Surrogate-model predictions

1. InGaZnO4 (P2/m), Se on O's site next to Si on Ga's site, an ordered alloy: surrogate HSE pairing energy for EF = Ev + Eg/2 (energy released on pairing) -0.11 eV
2. magnesium oxide (MgO) (No. 225), N-Ge pair (N(O)–Ge(Mg)): ML-estimated HSE pairing energy for EF = Ev + Eg/2 (energy released on pairing) 2.36 eV
3. beta-Si3N4 (P63/m), Al on Si's site next to Se on N's site: ML-estimated HSE pairing energy for (Al(Si)–Se(N))^{•} formed from Al(Si)^{×} + Se(N)^{•} (energy released on pairing) 0.4 eV
4. α-quartz silica, F-vacancy pair (F(i)–V(O)): ML-predicted HSE pairing energy for (V(O)–F(i))′ formed from V(O)^{×} + F(i)′ (energy released on pairing) 0.49 eV
5. hafnium oxide (HfO2) (No. 29), migration of the Fe interstitial, polar orthorhombic, 1+ charge state: estimated HSE migration barrier 2.15 eV
6. silicon carbide (SiC) (No. 186), migration of the As interstitial, 4H, 3+ charge state: ML-r²SCAN migration barrier 2.55 eV
7. h-boron nitride, O-Nb pair (O(N)–Nb(B)): ML-HSE pairing energy for neutral pair from neutral constituents (energy released on pairing) 2.75 eV
8. wurtzite GaN (P63mc), C on Ga's site next to interstitial Ni: ML-HSE pairing energy for neutral pair from neutral constituents (energy released on pairing) 1.54 eV